Calculated results with some random noise added

At the approximate HSE06 level, an oxygen divacancy in α-Al$_2$O$_3$ in R-3c shows a binding energy (positive if they attract) (between neutral defects) of 0.49 eV.
At the approximate HSE06 level, Ta at the Zr position complexed with an interstitial H atom in monoclinic ZrO$_2$ shows a binding energy (positive if they attract) (between neutral defects) of 1.63 eV.